Ta2InC [P4mm] / ML-r²SCAN / universal anisotropy index: 0.5
C12H12O2 [P-3] / ML-r²SCAN+rVV10 / universal anisotropy index: 3
LaLiC [Fmmm] / ML-r²SCAN+rVV10 / universal anisotropy index: 4
BaCa2SnO5 [Immm] / ML-r²SCAN / universal anisotropy index: 0.5
BiGeTe3 [P-31m] / ML-r²SCAN+rVV10 / universal anisotropy index: 2.1
Ca3Sc4AlCu6Ag10 [C2/m] / ML-r²SCAN / universal anisotropy index: 0.9
CaSbO2At [Cmcm] / ML-r²SCAN / universal anisotropy index: 1.9
H2AgSb [Fm-3m] / ML-r²SCAN+rVV10 / universal anisotropy index: 4
CuBiS [P63] / ML-r²SCAN / universal anisotropy index: 1.4
SrPd2GaY [P4/nmm] / ML-r²SCAN / universal anisotropy index: 0.8
La4PAs2Bi [P2/m] / ML-r²SCAN+rVV10 / universal anisotropy index: 0.9
Ca4Ta3Ag [P4/mmm] / ML-r²SCAN / universal anisotropy index: 0.5
Ba2CaAu [Pm] / ML-r²SCAN / universal anisotropy index: 1.0
RbSrB5O9 [P21/c] / ML-r²SCAN / universal anisotropy index: 2.5
Gd3Bi5 [Cmcm] / ML-r²SCAN / universal anisotropy index: 0.6
YCu3S3 [R-3] / ML-r²SCAN / universal anisotropy index: 0.5
BaPd2SbBi [I4/mmm] / ML-r²SCAN / universal anisotropy index: 0.11
KYCr2O8 [Pbcn] / ML-r²SCAN / universal anisotropy index: 1.4
YAuSn [Imm2] / ML-r²SCAN / universal anisotropy index: 0.27
ScZnSAl [Pmmm] / ML-r²SCAN / universal anisotropy index: 0.4
Ba3Sr11Ca3Ag6Ge3As3 [P1] / ML-r²SCAN / universal anisotropy index: 0.4
Y2Zr4Cr3PtAu2 [P4/mmm] / ML-r²SCAN / universal anisotropy index: 0.3
CaGaTeO6 [P-31c] / ML-r²SCAN / universal anisotropy index: 0.8
Zr2NiAl5 [Pbam] / ML-r²SCAN / universal anisotropy index: 0.06